Calculated results with some random noise added

Crystal & Symmetry & Case & Theory & Result \\
\hline
monoclinic ZrO2 & - & nearest-neighbor pair of Ta substituting for Zr and a Sc atom occupying a Zr site & approximate HSE06 & binding energy for Sc_Zr(-1) + Ta_Zr(0) → Sc_Zr–Ta_Zr(-1) 0.18 eV \\
monoclinic HfO2 & P21/c & 1NN complex of In substituting for Hf with a single In atom replacing Hf & approximate HSE06 & fixed-charge binding energy for In_Hf(-1) + In_Hf(-1) → In_Hf–In_Hf(-2) -0.53 eV \\